Calculated results with some random noise added

Formula, Symmetry, System, Functional, Remark, Result
zinc-blende GaAs, F-43m, O on As's site next to Sn on Ga's site, approximate HSE06, -, transition level above valence band (+2/0) 0.75 eV
monoclinic HfO2, P21/c, V_Hf vacancy next to a Li interstitial, approximate HSE06, the atom fills the vacancy; v_Hf(-4) may not be converged, binding energy for v_Hf(-4) + Li_i(+1) → v_Hf–Li_i(-3) 3.89 eV
4H-SiC, -, Ti-on-Si substitution in the first coordination shell of As occupying one Si site, approximate HSE06, -, pair binding energy (As_Si(+1) + Ti_Si(0) → As_Si–Ti_Si(+1)) 0.26 eV
HfZrO4, Pc, "W occupying one Hf site as a nearest neighbour of F occupying one O site, an ordered alloy", approximate HSE06, some electrons of F_O–W_Hf(-2) may be the host's own, thermodynamic -1/-2 level above the valence band 4.83 eV
α-Al2O3, -, 1NN complex of La at a site normally held by Al with Mg at a site normally held by Al, approximate HSE06, -, energy gain upon La_Al(+2) + Mg_Al(0) → La_Al–Mg_Al(+2) 0.8 eV
diamond cubic Si, Fd-3m, Pt on Si's site next to S on Si's site, approximate HSE06, -, transition level for +1/0 relative to the VBM 0.48 eV
monoclinic Ga2O3, -, Hf_Ga substitutional defect adjacent to Ca at a site normally held by Ga, approximate HSE06, -, binding energy (attraction positive) for Ca_Ga(-1) + Hf_Ga(+1) → Ca_Ga–Hf_Ga(0) 0.42 eV